# Output of a DFT surrogate for known or invented materials

[ML-r2SCAN] Co4ZrLi (I4/mmm, tetragonal): shear modulus G = 45.6 GPa
[ML-r2SCAN+rVV10] RhBa6P2Cl3(010) (C2/m, monoclinic): ionization energy = 2.91 eV